- orthorhombic Nb2Rh8Zn [No. 71]: ML-r2SCAN product of resistivity and electron mean free path along the least favourable axis 20.2 ×10⁻¹⁶ Ω m²
- triclinic SrPt6Ga3 [No. 1]: ML-r2SCAN product of resistivity and electron mean free path along the least favourable axis 30.8 ×10⁻¹⁶ Ω m²
- hexagonal PRu3B2 [No. 191]: ML-r2SCAN product of resistivity and electron mean free path along the least favourable axis 24.9 ×10⁻¹⁶ Ω m²
- orthorhombic Pd8GaAs2 [No. 71]: ML-r2SCAN product of resistivity and electron mean free path along the least favourable axis 22.5 ×10⁻¹⁶ Ω m²
- MnSnSe3 [C2/m]: ML-r2SCAN+rVV10 product of resistivity and electron mean free path along the least favourable axis 168 ×10⁻¹⁶ Ω m²
- monoclinic La3Sc2Ni4Sn3Pd4 [No. 6]: ML-r2SCAN product of resistivity and electron mean free path along the least favourable axis 38.7 ×10⁻¹⁶ Ω m²
- orthorhombic Y4AuZn3 [No. 33]: ML-r2SCAN product of resistivity and electron mean free path along the least favourable axis 41.8 ×10⁻¹⁶ Ω m²
- rhombohedral CrVSe3 [No. 148]: ML-r2SCAN+rVV10 product of resistivity and electron mean free path along the least favourable axis 306 ×10⁻¹⁶ Ω m²
- monoclinic AlNi4 [No. 12]: ML-r2SCAN product of resistivity and electron mean free path along the least favourable axis 11.2 ×10⁻¹⁶ Ω m²
- rhombohedral AlHf4Cl5 [No. 166]: ML-r2SCAN product of resistivity and electron mean free path along the least favourable axis 423 ×10⁻¹⁶ Ω m²
- monoclinic Fe3Zn4Ga2 [No. 12]: ML-r2SCAN product of resistivity and electron mean free path along the least favourable axis 26.7 ×10⁻¹⁶ Ω m²
- monoclinic Sb6NiP2Se3 [No. 12]: ML-r2SCAN+rVV10 product of resistivity and electron mean free path along the least favourable axis 77 ×10⁻¹⁶ Ω m²
- tetragonal Sc5GaSiSn [No. 140]: ML-r2SCAN product of resistivity and electron mean free path along the least favourable axis 40.5 ×10⁻¹⁶ Ω m²
- monoclinic La8WIn2 [No. 12]: ML-r2SCAN product of resistivity and electron mean free path along the least favourable axis 36.7 ×10⁻¹⁶ Ω m²
- Sn2NiGa3 [Pmm2]: ML-r2SCAN product of resistivity and electron mean free path along the least favourable axis 18.1 ×10⁻¹⁶ Ω m²
- trigonal Y6V3InCo7Pt3 [No. 150]: ML-r2SCAN product of resistivity and electron mean free path along the least favourable axis 51 ×10⁻¹⁶ Ω m²
- LaY4Ni2Ge6Ir3 [Fmmm]: ML-r2SCAN product of resistivity and electron mean free path along the least favourable axis 32.5 ×10⁻¹⁶ Ω m²
- orthorhombic NbAl3Ga6Ir6Pt7 [No. 36]: ML-r2SCAN product of resistivity and electron mean free path along the least favourable axis 48.6 ×10⁻¹⁶ Ω m²
- tetragonal Ni2TiIn [No. 123]: ML-r2SCAN product of resistivity and electron mean free path along the least favourable axis 18.0 ×10⁻¹⁶ Ω m²
- monoclinic Fe4Co3Ag3As3Pd [No. 11]: ML-r2SCAN product of resistivity and electron mean free path along the least favourable axis 34.8 ×10⁻¹⁶ Ω m²
- orthorhombic CaTi7V28B14P17 [No. 38]: ML-r2SCAN product of resistivity and electron mean free path along the least favourable axis 36.4 ×10⁻¹⁶ Ω m²
- BaInTa3 [I4mm]: ML-r2SCAN product of resistivity and electron mean free path along the least favourable axis 45.7 ×10⁻¹⁶ Ω m²
- tetragonal W2NiIr9 [No. 123]: ML-r2SCAN product of resistivity and electron mean free path along the least favourable axis 21.2 ×10⁻¹⁶ Ω m²
- tetragonal Nb5Mo4Au [No. 123]: ML-r2SCAN product of resistivity and electron mean free path along the least favourable axis 15.4 ×10⁻¹⁶ Ω m²